ML estimates for real and hypothetical materials (not calculations).

[ML-r²SCAN] CaMg3Be12Nb8O36 (space group P-3m1), (01-12) surface, from the bulk band edges: ionization energy = 7.36 eV
[ML-r²SCAN] BiAuSc2O6 (space group P1), (10-1) surface, from the bulk band edges: ionization energy = 5.51 eV
[ML-HSE] Cs2TeO4 (space group Pnma), (001) surface, from the bulk band edges: ionization energy = 6.97 eV
[ML-HSE] rhombohedral CdAl4As4O(11-20) slab (space group R3m), from the bulk band edges: ionization energy = 5.54 eV
[ML-r²SCAN] orthorhombic Gd3SbO7(010) slab (space group Cmcm), from the bulk band edges: ionization energy = 5.54 eV
[ML-HSE] monoclinic Sr2CuRuO6(001) slab (space group P21/m), from the bulk band edges: ionization energy = 5.47 eV
[ML-r2SCAN+U] tetragonal Mn2WO6(103) slab (space group P42/mnm), from the bulk band edges: ionization energy = 6.52 eV
[ML-HSE] orthorhombic Zn3HgO4(010) slab (space group Pmn21), from the bulk band edges: ionization energy = 6.70 eV
[ML-HSE] tetragonal CrTcF6(112) slab (space group I4/mmm), from the bulk band edges: ionization energy = 7.29 eV
[ML-HSE] orthorhombic SrScO(BO3) (space group Pnma), (210) surface, from the bulk band edges: ionization energy = 6.56 eV
[ML-r2SCAN+rVV10] monoclinic Cs4Ba2LiSb2P(013) slab (space group Pm), from the bulk band edges: ionization energy = 2.25 eV
[ML-r²SCAN] Ga2GeSe (space group I-42d), (110) surface, from the bulk band edges: ionization energy = 5.07 eV
[ML-r²SCAN] orthorhombic TlTaSe3(101) slab (space group Pnma), from the bulk band edges: ionization energy = 5.07 eV
[ML-r2SCAN+U+rVV10] tetragonal Cs2SeCl4(116) slab (space group I4/mmm), from the bulk band edges: ionization energy = 5.52 eV
[ML-r2SCAN+rVV10] monoclinic FeGeSe(102) slab (space group P21/c), from the bulk band edges: ionization energy = 4.91 eV
[ML-r²SCAN] monoclinic CsCrNF4(001) slab (space group P21/c), from the bulk band edges: ionization energy = 6.72 eV